# Predictions of a model fitted to DFT for real and hypothetical materials (not first-principles results)

compound; symmetry; method; mean electron effective mass [m_e]
Sr5Eu2Co4Pb4O18; P1; ML-r2SCAN+U; 15.8
ReSbO6; P4/mmm; ML-r2SCAN; 0.54
K2SrCd2S4; C2/m; ML-r2SCAN+rVV10; 0.32
Ge2SbAs3; Pmc21; ML-r2SCAN+rVV10; 0.28